Machine-learning estimates, not calculations

film of hexagonal Be(0001) on cubic InSb(100) by estimated r²SCAN+rVV10 (remark: this method failed a lab check: work of separation) => W_sep 0.96 J/m2
film of MAX-phase Ti2AlN(0001) on antiperovskite Sr3BiN(100) by estimated r²SCAN+rVV10 (remark: this method failed a lab check: work of separation) => W_sep 1.96 J/m2
film of hexagonal NbB2(0001) on tetragonal MgF2(101) by estimated r²SCAN+rVV10 (remark: this method failed a lab check: work of separation) => W_sep 1.14 J/m2
film of body-centered tetragonal In(110) on orthorhombic P2O5(100) by estimated r²SCAN+rVV10 (remark: this method failed a lab check: work of separation) => W_sep 0.27 J/m2
film of cubic ThN(100) on cubic Fe4N(100) by estimated r²SCAN+rVV10 => W_sep 3.26 J/m2
film of tetragonal TiSb2(101) on TiO2(110) (P42/mnm) by estimated r²SCAN+rVV10 (remark: this method failed a lab check: work of separation) => W_sep 0.92 J/m2
film of CrB-type NiB(111) on tetragonal PrOCl(001) by estimated r²SCAN+rVV10 (remark: this method failed a lab check: work of separation) => W_sep 0.38 J/m2
film of cubic Ti2C(100) on stannite Cu2CdSnTe4(001) by estimated r²SCAN+rVV10 (remark: this method failed a lab check: work of separation) => W_sep 2.08 J/m2
film of trigonal Sb2Te(0001) on cubic K2O(111) by estimated r²SCAN+rVV10 (remark: this method failed a lab check: work of separation) => W_sep 0.43 J/m2
film of hexagonal LiPd(0001) on hexagonal Ta3AlC2(0001) by estimated r²SCAN+rVV10 => W_sep 4.1 J/m2
film of NaCl-type HoS(100) on cubic MgAu(100) by estimated r²SCAN+rVV10 => W_sep 1.43 J/m2
P42/mcm AgTaF6(001) on P-421m BaS3(001) by estimated r²SCAN+rVV10 => W_sep 0.41 J/m2
C2/m MgMoO4(110) on I-42m Cu2ZnGeSe4(101) by estimated r²SCAN+rVV10 => W_sep 0.27 J/m2
film of tetragonal W5Si3(101) on cubic ZrRh3(111) by estimated r²SCAN+rVV10 => W_sep 4.98 J/m2
film of tetragonal CuAu(001) on β-Mo2N(001) by estimated r²SCAN+rVV10 => W_sep 3.73 J/m2
film of TiO2(100) (P42/mnm) on orthorhombic ThSe2(101) by estimated r²SCAN+rVV10 => W_sep 0.69 J/m2
film of tetragonal Ti5Te4(100) on orthorhombic BaNb2O6(010) by estimated r²SCAN+rVV10 (remark: this method failed a lab check: work of separation) => W_sep 0.59 J/m2
film of hexagonal AlB2(0001) on cubic TaN(100) by estimated r²SCAN+rVV10 => W_sep 3.38 J/m2
film of tetragonal Co2B(101) on rock-salt PaAs(100) by estimated r²SCAN+rVV10 => W_sep 3.67 J/m2
film of tetragonal W2B(001) on cubic CoSi2(110) by estimated r²SCAN+rVV10 => W_sep 5.09 J/m2
film of rhombohedral RbSmS2(11-20) on trigonal AgScSe2(10-10) by estimated r²SCAN+rVV10 => W_sep 0.72 J/m2
film of monoclinic ZrTe3(001) on cubic Mg2Sn(110) by estimated r²SCAN+rVV10 (remark: this method failed a lab check: work of separation) => W_sep 0.55 J/m2
film of antifluorite Li2O(111) on monoclinic SrGa4O7(100) by estimated r²SCAN+rVV10 => W_sep 2.23 J/m2
F-43m SiGe(110) on I4/m Ga2Te5(101) by estimated r²SCAN+rVV10 => W_sep 1.39 J/m2
film of trigonal SiTe2(10-10) on monoclinic LuTaO4(010) by estimated r²SCAN+rVV10 (remark: this method failed a lab check: work of separation) => W_sep 0.29 J/m2
film of rhombohedral NaHoS2(10-14) on tetragonal AgLaOS(102) by estimated r²SCAN+rVV10 => W_sep 1.02 J/m2
P4/mmm FePt(101) on Fd-3m C(111) by estimated r²SCAN+rVV10 (remark: this method failed a lab check: work of separation) => W_sep 3.7 J/m2
P4/mmm MnPd(110) on I4/mcm Ir3Si(110) by estimated r²SCAN+rVV10 => W_sep 4.7 J/m2
film of monoclinic HfO2(10-1) on trigonal MgAl2C2(10-11) by estimated r²SCAN+rVV10 => W_sep 1.77 J/m2
Ba(110)–MoSi2(101) (molybdenum disilicide structure) interface by estimated r²SCAN+rVV10 (remark: this method has passed no lab check, and failed one on pairs that react) => W_sep 2.05 J/m2
film of trigonal Ag2BaS2(0001) on fluorite-type HgF2(111) by estimated r²SCAN+rVV10 => W_sep 0.59 J/m2
film of cubic BaMoO3(110) on AlB2-type ThNi2(10-10) by estimated r²SCAN+rVV10 => W_sep 2.31 J/m2